ML estimates (not first-principles results)

Within ML-DFT (r2SCAN), Hf3Ir4Cu (P213) is found to have a Drude plasma energy ħΩ_p of 3.0 eV. Within ML-DFT (r2SCAN), the Ge2PdAs (102) surface (I-42d) is found to have a specific surface energy of 0.6 J/m^2. Within ML-r²SCAN+rVV10, SbSBr (P2) (remark: without LO-TO splitting) is found to have a highest phonon wavenumber at q = 0 (without LO–TO splitting) of 328 cm-1. the Ba4ZnO (011) surface (Cmcm) was studied in an ML model of the study of adsorption in HSE06+D4 (starting from r²SCAN+rVV10's structures), where its adsorption energy ΔE_O calculated with HSE06+D4 equals -2.3 eV. The (111) surface of SrS (Cmcm) (from the bulk band edges) was studied in ML-r²SCAN+rVV10, where its ionisation energy equals 4.6 eV. amorphous Ti48Y32Si20 was studied in ML-DFT (r2SCAN) (remark: a learned potential made the glass), where its density (d) equals 4.4 g/cm³. Within ML-DFT (r2SCAN), Nb2Mn3Sn (P63/mmc) is found to have a bulk elastic modulus of 112 GPa. Within ML-DFT (r2SCAN), the Mg_Y + Y_Mg antisite pair in Y2MgGeO6 (P2_1/c) (charge: 0) is found to have a site-exchange energy for two neighboring atoms of 1.8 eV. Within ML-DFT (r2SCAN), CdCoCuGeS4 (P3) is found to have an estimated band gap of 0.8 eV. Within ML-DFT-PBEsol, Ba12Hf2As3Rh (P2_1/c) is found to have a shear modulus of 7 GPa. Within ML-DFT (r2SCAN), the interface between largely disordered W3La and amorphous Al2O3, interfacial oxygen 4.5 nm⁻² (remark: a learned potential made the glass; this method failed a lab check) is found to have an effective work function (EWF) of 3.3 eV. the junction between ZnSTe (Te content 50%) and AlAsP (P content 43.75%), pseudomorphic on GaAs(001) was studied in ML-HSE06+SOC (remark: this method failed a lab check), where its valence band lineup (ZnS0.5Te0.5 measured from AlAs0.5625P0.4375) equals 0.3 eV.